# Machine-learning estimates for real and hypothetical materials (not first-principles results)

When Y6Zr2TiO15 [P-62m] is calculated with ML-r2SCAN meta-GGA, the mean lattice thermal conductivity with one isotope of each element at 300 K by the Boltzmann equation in r2SCAN is 4.4 W/(m K).

When Li3Mg3Ga6Ge3As23 [Pmn21] (temperature: 300) is calculated with ML-r2SCAN meta-GGA, the mean lattice thermal conductivity with one isotope of each element at 300 K by the Boltzmann equation in r2SCAN is 2.75 W/(m K).

When Ra4Ti3O10 [Fmm2] (at 300 K) is calculated with ML-r2SCAN meta-GGA, the isotopically pure lattice thermal conductivity is 3.15 W/(m K).

We ran ML-r2SCAN meta-GGA on Mg2In2Te5 [P-3m1] and found that its mean lattice thermal conductivity with one isotope of each element at 300 K by the Boltzmann equation in r2SCAN is 1.66 W/(m K).

When Mg3FeGaO6 [R3m] (temp. 300 K) is calculated with ML-r2SCAN meta-GGA, the isotopically pure lattice thermal conductivity is 24.5 W/(m K).

When Ca4YHo3Ag4S12 [P21/m] (at 300 K) is calculated with ML-r2SCAN+rVV10, the isotopically pure lattice thermal conductivity is 1.01 W/(m K).

We ran ML-r2SCAN meta-GGA on Ba3LiAgS7 [P-1] (temp. 300 K) and found that its isotopically pure lattice thermal conductivity is 1.03 W/(m K).

When potassium hexaiodoplatinate [P4/mnc] (temp. 300 K) is calculated with ML-r2SCAN+rVV10, the isotopically pure lattice thermal conductivity is 0.35 W/(m K).

We ran ML-r2SCAN+rVV10 on Na3TaSe3S [R3m] (temp. 300 K) and found that its isotopically pure lattice thermal conductivity is 0.57 W/(m K).

When Ba2Ag2Te3 [R-3m] is calculated with ML-r2SCAN+rVV10, the mean lattice thermal conductivity with one isotope of each element at 300 K by the Boltzmann equation in r2SCAN is 0.78 W/(m K).

We ran ML-r2SCAN+rVV10 on Sr2NiO2Br2 [I4/mmm] (temp. 300 K) and found that its isotopically pure lattice thermal conductivity is 4.2 W/(m K).

When Ce6MgC3Br5N9 [Cmmm] (temp. 300 K) is calculated with ML-r2SCAN meta-GGA, the isotopically pure lattice thermal conductivity is 1.58 W/(m K).